Estimates from a network trained on simulations for real and hypothetical materials (not calculations):

- a-HfO2/Pd3Pt interface: ML-DFT (r2SCAN) (remark: a learned potential made the glass) W_sep (unrelaxed) 1.4 J/m^2
- a-Al2O3/Pb3Ba interface, with 2 interfacial O atoms per nm²: ML-DFT (r2SCAN) (remark: a learned potential made the glass) W_sep (unrelaxed) 1.8 J/m^2
- a-HfSiO4/crystalline Hf3AlN4 interface, with 7 interfacial O atoms per nm²: ML-DFT (r2SCAN) (remark: a learned potential made the glass) W_sep (unrelaxed) 3.9 J/m^2
- a-Al2O3/CaZr interface: ML-DFT (r2SCAN) (remark: a learned potential made the glass) W_sep (unrelaxed) 2.8 J/m^2
- Au3V on amorphous ZrO2 with 4.5 O/nm² between them: ML-DFT (r2SCAN) (remark: a learned potential made the glass) W_sep (unrelaxed) 2.8 J/m^2
- a-HfO2/crystalline HfAuN2 interface: ML-DFT (r2SCAN) (remark: a learned potential made the glass) W_sep (unrelaxed) 2.1 J/m^2
- a-HfO2/AlCr interface, with 4.5 interfacial O atoms per nm²: ML-DFT (r2SCAN) (remark: a learned potential made the glass) W_sep (unrelaxed) 3.0 J/m^2
- a-HfO2/Au3Sb interface, with 2 interfacial O atoms per nm²: ML-DFT (r2SCAN) (remark: a learned potential made the glass) W_sep (unrelaxed) 1.7 J/m^2
- a-SiO2/largely disordered IrSr interface: ML-DFT (r2SCAN) (remark: a learned potential made the glass) W_sep (unrelaxed) 2.8 J/m^2
- a-HfO2/Fe3Ta interface, with 7 interfacial O atoms per nm²: ML-DFT (r2SCAN) (remark: a learned potential made the glass) W_sep (unrelaxed) 3.0 J/m^2
- IrTa on amorphous HfSiO4: ML-DFT (r2SCAN) (remark: a learned potential made the glass) W_sep (unrelaxed) 2.1 J/m^2
- a-HfO2/GaFe interface: ML-DFT (r2SCAN) (remark: a learned potential made the glass) W_sep (unrelaxed) 0.9 J/m^2
- a-Al2O3/largely disordered Ta3Ba interface: ML-DFT (r2SCAN) (remark: a learned potential made the glass) W_sep (unrelaxed) 3.1 J/m^2
- TiFe on amorphous HfO2: ML-DFT (r2SCAN) (remark: a learned potential made the glass) W_sep (unrelaxed) 3.6 J/m^2
- a-ZrO2/SnV interface: ML-DFT (r2SCAN) (remark: a learned potential made the glass) W_sep (unrelaxed) 0.8 J/m^2
- a-ZrO2/Hf3Ba interface, with 4.5 interfacial O atoms per nm²: ML-DFT (r2SCAN) (remark: a learned potential made the glass) W_sep (unrelaxed) 3.3 J/m^2
- Cr3Tl on amorphous ZrO2: ML-DFT (r2SCAN) (remark: a learned potential made the glass) W_sep (unrelaxed) 0.9 J/m^2
- IrRe on amorphous Al2O3 with 4.5 O/nm² between them: ML-DFT (r2SCAN) (remark: a learned potential made the glass) W_sep (unrelaxed) 1.8 J/m^2
- a-HfO2/crystalline V3WN4 interface: ML-DFT (r2SCAN) (remark: a learned potential made the glass) W_sep (unrelaxed) 2.0 J/m^2
- Cu3Ni on amorphous Al2O3: ML-DFT (r2SCAN) (remark: a learned potential made the glass) W_sep (unrelaxed) 1.2 J/m^2
- a-HfSiO4/crystalline Ag3Bi interface, with 2 interfacial O atoms per nm²: ML-DFT (r2SCAN) (remark: a learned potential made the glass) W_sep (unrelaxed) 1.1 J/m^2
- a-SiO2/VZn interface: ML-DFT (r2SCAN) (remark: a learned potential made the glass) W_sep (unrelaxed) 0.4 J/m^2
- crystalline HfWC2 on amorphous HfSiO4 with 2 O/nm² between them: ML-DFT (r2SCAN) (remark: a learned potential made the glass) W_sep (unrelaxed) 2.4 J/m^2
- largely disordered La on amorphous SiO2: ML-DFT (r2SCAN) (remark: a learned potential made the glass) W_sep (unrelaxed) 3.4 J/m^2
- a-HfO2/Tl3La interface, with 7 interfacial O atoms per nm²: ML-DFT (r2SCAN) (remark: a learned potential made the glass) W_sep (unrelaxed) 3.4 J/m^2
- crystalline OsTi on amorphous SiO2: ML-DFT (r2SCAN) (remark: a learned potential made the glass) W_sep (unrelaxed) 2.7 J/m^2
- largely disordered CaMo on amorphous HfSiO4: ML-DFT (r2SCAN) (remark: a learned potential made the glass) W_sep (unrelaxed) 3.0 J/m^2
- a-HfO2/Ag3Tl interface: ML-DFT (r2SCAN) (remark: a learned potential made the glass) W_sep (unrelaxed) 0.4 J/m^2
- a-Al2O3/Re3Ba interface: ML-DFT (r2SCAN) (remark: a learned potential made the glass) W_sep (unrelaxed) 1.7 J/m^2
- a-ZrO2/Zr3Zn interface: ML-DFT (r2SCAN) (remark: a learned potential made the glass) W_sep (unrelaxed) 3.8 J/m^2
- a-HfO2/HfLa interface, with 7 interfacial O atoms per nm²: ML-DFT (r2SCAN) (remark: a learned potential made the glass) W_sep (unrelaxed) 3.3 J/m^2
- a-HfSiO4/BaNb interface: ML-DFT (r2SCAN) (remark: a learned potential made the glass) W_sep (unrelaxed) 2.3 J/m^2